Surrogate-model predictions

Calculations on Nb5Ge3(110) [I4/mcm] on a Mo5Ge3(101) [I4/mcm] substrate with estimated r²SCAN+rVV10 yield a work of separation of 4.02 J/m².
Calculations on TbZn(111) [Pm-3m] on a Bi2Te3(0001) [R-3m] substrate with estimated r²SCAN+rVV10 (remark: this method failed a lab check: work of separation) yield a work of separation of 2.26 J/m².
Calculations on Li2Se(111) [Fm-3m] on a GeTe(111) [Fm-3m] substrate with estimated r²SCAN+rVV10 yield a work of separation of 0.46 J/m².
Calculations on Pnma PtSi(011) on I4/m Nb21S8(100) with estimated r²SCAN+rVV10 yield a work of separation of 3.08 J/m².
Calculations on Pm-3m YZn(110) on R3m GeTe(11-20) with estimated r²SCAN+rVV10 (remark: this method failed a lab check: work of separation) yield a work of separation of 1.89 J/m².
With estimated r²SCAN+rVV10, we obtain for PrCd(111) [Pm-3m] on a PrHg(110) [Pm-3m] substrate a work of separation of 1.86 J/m².